Approximate values from a learned model (not first-principles results)

## LaO6SbSr in P-31c, no. 163, O vacancy
ML-HSE06 hybrid DFT results
remark: further charges may be stable
(0/+) defect level above the top of the valence band: 1.46 eV

## Cu(111) on LiCl(110) (rock salt structure)
ML-r2SCAN+rVV10 with HSE06 band edges results
φ_Bn: 3.91 eV

## AsCuMg2Nb4O14(112) surface in Cmcm, no. 63
ML-r2SCAN+rVV10 results
surface energy γ: 0.98 J/m^2

## CoO12Sn4W in P1, no. 1
ML-r2SCAN+U results
effective hole mass: 11.7 m_0

## Ag2GeHgS2Te2 in C2, no. 5, As at the Ge position
an ML model of the study of a defect (r2SCAN+rVV10, against HSE06's band edges) results
remark: further charges may be stable
defect formation energy (DFE) with E_F at the center of the band gap, under defect-favoring growth conditions: 0.71 eV

## Ca6OSi2(001) surface in P21/c, no. 14, from the bulk band edges
ML-r2SCAN meta-GGA results
ionization potential (IP): 2.69 eV

## monolayer Bi2Se3 on PdBi2
ML-r2SCAN+rVV10 with HSE06 band edges results
remark: this method failed a lab check
φ_Bn: -0.83 eV

## CrIrRhSe5 in P21/m, no. 11
ML-r2SCAN+rVV10 results
heat of formation: -0.51 eV/atom